Neural-network predictions (not calculations):

amorphous Mg55Ti35Si10 oxide by an ML model of a learned potential → density 3.53 g/cm³
a-Si0.63Se0.24Te0.13 by an ML model of a learned potential → density 3.53 g/cm³
amorphous Y49Si47Al4 oxynitride with 26% N by an ML model of a learned potential → density 4.07 g/cm³
amorphous germanium aluminum oxynitride (Al/(Ge+Al) = 0.18, N/(N+O) = 0.26) by an ML model of a learned potential → density 3.64 g/cm³